Rough figures, taken from calculations and perturbed at random

formula, space group, system, functional, remark, result
beta-SiC, -, aluminum-aluminum pair (AlSi–AlSi), approximate HSE, -, binding energy of the complex (positive = bound) for EF at midgap -0.52 eV
corundum Al₂O₃, -, "interstitial chlorine diffusion, singly positive", approximate HSE, -, three-dimensional migration energy 1.54 eV
wurtzite AlN, -, carbon-calcium pair (CN–CaAl), approximate HSE, C_N–Ca_Al(+4) may not be converged, (+4/0) charge transition level above the VBM 0.78 eV
monoclinic HfO₂, -, aluminum-calcium pair (AlHf–CaHf), approximate HSE, -, binding energy of the complex (positive = bound) for Al_{Hf}⁻¹ + Ca_{Hf}⁻² → (Al_{Hf}–Ca_{Hf})⁻³ -0.32 eV
HfZrO4, Pc, "Al on Zr's site next to Ti on Hf's site, an ordered alloy", approximate HSE, -, binding energy of the complex (positive = bound) for Al_{Zr}⁻¹ + Ti_{Hf}⁰ → (Al_{Zr}–Ti_{Hf})⁻¹ 0.61 eV
wurtzite GaN, "P6₃mc, hexagonal", fluorine-tin pair (FN–SnGa), approximate HSE, -, binding energy of the complex (positive = bound) for F_{N}⁰ + Sn_{Ga}⁺¹ → (F_{N}–Sn_{Ga})⁺¹ 1.27 eV
α-quartz SiO₂, -, "interstitial palladium diffusion, singly positive, unpaired electrons: 1", approximate HSE, -, migration energy barrier along the [0 0 1] direction 0.35 eV
h-BN, P63/mmc, N on B's site next to O on N's site, approximate HSE, some electrons of N_B–O_N(-2) may be the host's own; the host may rearrange around N_B(-1), binding energy of the complex (positive = bound) for EF at the CBM 5.44 eV